SrCaMgSe3 (C2) by ML-DFT (r2SCAN) => transverse speed of sound 2.50 km s⁻¹
SrY8Al5Os2Ru6 (Cmmm, #65) by ML-DFT (r2SCAN) => transverse speed of sound 2.48 km s⁻¹